Output of a DFT surrogate for known or invented materials.

- Ca2GaZn [No. 63]: ML-DFT (r2SCAN) bulk modulus B0 37.5 GPa
- Ba2GaAlSe5 [No. 36]: ML-r²SCAN+rVV10 bulk modulus B0 39.4 GPa
- Ni6ZnSn [No. 187]: ML-DFT (r2SCAN) bulk modulus B0 187 GPa
- CaMgAsCl [No. 166]: ML-r²SCAN+rVV10 bulk modulus B0 38.2 GPa
- Ti9Ir7Co2 [Cmmm]: ML-DFT (r2SCAN) bulk modulus B0 223 GPa
- KLiTiO3 [No. 63]: ML-DFT (r2SCAN) bulk modulus B0 73 GPa
- TbTeS [No. 129]: ML-DFT (r2SCAN) bulk modulus B0 71 GPa
- MgZn4Ga10O20 [R3m]: ML-DFT (r2SCAN) bulk modulus B0 192 GPa
- LiAlS3O6F4 [No. 62]: ML-r²SCAN+rVV10 bulk modulus B0 26.1 GPa
- RaSrSnS3 [No. 156]: ML-r²SCAN+rVV10 bulk modulus B0 43.3 GPa
- Cu2ZrSeS2 [No. 12]: ML-DFT (r2SCAN) bulk modulus B0 53 GPa
- BiPtS [No. 156]: ML-DFT (r2SCAN) bulk modulus B0 62 GPa
- Ca2MgZn6 [P-3m1]: ML-DFT (r2SCAN) bulk modulus B0 54 GPa
- CaYPdZn [No. 38]: ML-DFT (r2SCAN) bulk modulus B0 56 GPa
- La5Bi3 [No. 193]: ML-r²SCAN+rVV10 bulk modulus B0 53 GPa
- Ag3MnF8 [No. 21]: ML-r²SCAN+U bulk modulus B0 37.5 GPa
- Li2GeI4 [No. 166]: ML-r²SCAN+rVV10 bulk modulus B0 18.0 GPa
- MgCd2(AsO4)2 [No. 2]: ML-r²SCAN+U bulk modulus B0 81 GPa
- LiNa2F6 [No. 14]: ML-DFT (r2SCAN) bulk modulus B0 31.1 GPa
- SrIrNi2 [No. 38]: ML-DFT (r2SCAN) bulk modulus B0 100 GPa
- La2Ir2Sn [No. 15]: ML-r²SCAN+rVV10 bulk modulus B0 105 GPa
- Sr3CaGe2O8 [No. 164]: ML-DFT (r2SCAN) bulk modulus B0 91 GPa
- Ac3DyFe3GeTe6 [No. 166]: ML-DFT (r2SCAN) bulk modulus B0 54 GPa
- Pt4Sn3S14 [No. 148]: ML-r²SCAN+rVV10 bulk modulus B0 43.3 GPa